Machine-learning estimates, not calculations

{"formula": "alpha-Al2O3", "sg": "R-3c", "case": "Cl on O's site next to interstitial Cr", "xc": "estimated DFT-HSE06", "binding energy for Cl(O) (q = -1) + Cr(i) (q = 0) -> (Cl(O)-Cr(i)) (q = -1) (positive if bound) [eV]": 1.4}
{"formula": "c-Si", "case": "gallium–selenium defect pair (GaSi–SeSi)", "xc": "ML-DFT-HSE06", "remark": "shallow levels aren't counted", "(1+/0) defect level above the top of the valence band [eV]": 0.97}
{"formula": "diamond (C)", "case": "chromium–oxygen defect pair (CrC–OC)", "xc": "ML-estimated DFT-HSE06", "binding energy for Fermi level at the valence band maximum (positive if bound) [eV]": 1.81}
{"formula": "polar orthorhombic HfO2", "sg": "Pca2_1", "case": "tungsten–yttrium defect pair (WHf–YHf)", "xc": "ML-estimated DFT-HSE06", "binding energy for W(Hf) (q = -3) + Y(Hf) (q = -1) -> (W(Hf)-Y(Hf)) (q = -4) (positive if bound) [eV]": -0.26}
{"formula": "beta-Si3N4", "sg": "P6_3/m", "case": "complex of boron at the silicon position and vanadium at an interstitial site", "xc": "surrogate DFT-HSE06", "binding energy for neutral pair from neutral constituents (positive if bound) [eV]": 4.38}
{"formula": "wurtzite BeO", "sg": "P6_3mc", "case": "strontium–fluorine defect pair (Sr(Be)–F(i))", "xc": "estimated DFT-HSE06", "remark": "shallow levels aren't counted", "(0/1−) defect level above the top of the valence band [eV]": 2.49}
{"formula": "ZrO2", "sg": "P42/nmc", "case": "Mn migration by the interstitial mechanism, tetragonal, charge +2", "xc": "ML-predicted DFT-r2SCAN", "migration barrier [eV]": 1.77}
{"formula": "rutile GeO2", "sg": "P4_2/mnm", "case": "barium–vacancy defect pair (BaGe–VGe)", "xc": "ML-predicted DFT-HSE06", "remark": "shallow levels aren't counted", "(1−/2−) defect level above the top of the valence band [eV]": 1.93}